These calculated values have been blurred a little, so none is exact.

The approximate r²SCAN prediction for the lowest site segregation energy ΔE_seg of the Au host with Zr solute at T = 450 K is -0.19 eV.
In this work, the lowest site segregation energy ΔE_seg for Mn in Co at 400 K at the approximate r²SCAN level is about -0.54 eV.
As for the Ti host with Rh solute at T = 800 K, the lowest site segregation energy ΔE_seg with approximate r²SCAN comes out at about -0.80 eV.
Question: For Zn in Al at 850 K, what is the lowest site segregation energy ΔE_seg in approximate r²SCAN? Answer: -0.3 eV.
The lowest site segregation energy ΔE_seg obtained with approximate r²SCAN for the W host with Co solute at T = 900 K is about -1.9 eV.
For the Co host with K solute at T = 400 K, we find the approximate r²SCAN lowest site segregation energy ΔE_seg to be -2.95 eV.
The approximate r²SCAN prediction for the lowest site segregation energy ΔE_seg of the Cu host with Cr solute at T = 800 K is -0.29 eV.
This section concerns the Al host with In solute at T = 700 K, whose lowest site segregation energy ΔE_seg in approximate r²SCAN is -0.7 eV.
At the approximate r²SCAN level, the lowest site segregation energy ΔE_seg for Au in Ru at 900 K is about -0.79 eV.
Going by approximate r²SCAN, the lowest site segregation energy ΔE_seg for the Au host with Ni solute at T = 550 K should be 0.37 eV.
Within the approximate r²SCAN approximation, the lowest site segregation energy ΔE_seg for the Rh host with Ta solute at T = 550 K takes the value about -0.27 eV.
The short answer is that the approximate r²SCAN lowest site segregation energy ΔE_seg for Pb in Ru at 400 K is -1.3 eV.
We consider the Pd host with Cl solute at T = 550 K, for which the approximate r²SCAN lowest site segregation energy ΔE_seg is -1.14 eV.
